Machine-learning estimates, not calculations

We ran surrogate DFT-HSE06 on the C-Ni pair (C_N–Ni_i) in wurtzite GaN in P6_3mc, hexagonal and found that its binding energy (positive if they attract) (between neutral defects) is 2.12 eV.